{"formula": "amorphous Y₂O₃-TiO₂-ZrO₂-Nb₂O₅ (19.4 mol% TiO₂, 19.4 mol% ZrO₂ and 8.9 mol% Nb₂O₅, balance Y₂O₃)", "xc": "ML-r2SCAN+rVV10", "remark": "a learned potential made the glass", "ΔEf [eV atom⁻¹]": -3.7}
{"formula": "Mg₀.₆₈₇₅Cd₀.₃₁₂₅S/MgS heterostructure, strained to Al₀.₁₈₇₅Ga₀.₈₁₂₅As (110)", "xc": "ML-HSE06 + spin-orbit coupling", "remark": "this method failed a lab check", "valence band offset Ev(first layer) − Ev(second layer) [eV]": 0.4}
{"formula": "amorphous Ge26Sb19Te39Se16", "xc": "ML-r2SCAN+rVV10", "remark": "a learned potential made the glass", "ΔEf [eV atom⁻¹]": 0.0}
{"formula": "BaGe on 4H-SiC(000-1)", "xc": "ML-r2SCAN with HSE06 band edges", "remark": "this method failed a lab check", "ΦBn [eV]": 2.2}
{"formula": "InAl2As3", "sg": "Cc", "case": "interstitial Al", "xc": "ML-HSE", "remark": "further charges may be stable", "trap level Et − Ev (0/+) [eV]": 2.0}
{"formula": "Te₃S₅", "sg": "P2/m, no. 10", "case": "temperature: 300", "xc": "ML-r²SCAN", "κL (avg., isotopically pure, 300 K, r2SCAN-BTE) [W/(m·K)]": 1.0}
{"formula": "Ba₂CO₄", "sg": "I4/mmm, no. 139", "xc": "ML-r2SCAN0", "optical dielectric constant": 3.0}
{"formula": "KLuSe₂ (0001) surface", "sg": "R3̄m, no. 166", "case": "from the bulk band edges", "xc": "ML-HSE", "VBM depth below vacuum [eV]": 2.0}